ordered In0.5Al0.5N (Pmc2_1), Si substituting for Al; ML-r2SCAN with HSE06 band edges (remark: further charges may be stable); (0/+) charge transition level above the VBM 2.44 eV
TaRhIn (P-62m); ML-r2SCAN; bare plasma frequency ωpl 2.65 eV
non-crystalline Te46Ge28Si26; ML-r2SCAN+rVV10 (remark: a learned potential made the glass); density ρ 4.72 g/cm³
Fr2SeF6 (P-3m1); ML-r2SCAN; bulk modulus B0 23.6 GPa